# Predictions of a model fitted to DFT for known or invented materials (not first-principles results)

| Formula | Symmetry | System | Method | Remark | Result |
|---|---|---|---|---|---|
| Hf2Hg3N | P-3m1 | (10-12) surface | ML-RPBE | - | H adsorption energy (RPBE) -0.22 eV |
| amorphous Co66Hf23Fe11 | - | - | ML-r2SCAN | a learned potential made the glass | formation energy relative to the pure elements -0.08 eV atom⁻¹ |
| δ-SrSiO3 | - | (011) surface plane, from the bulk band edges | ML-r2SCAN | - | E_vac − E_VBM 6.34 eV |
| Ta0.76Zr0.12B0.08P0.04 metallic glass | - | - | ML-r2SCAN | a learned potential made the glass; the modulus is about 15% above a fully relaxed glass's | modulus of elasticity 142 GPa |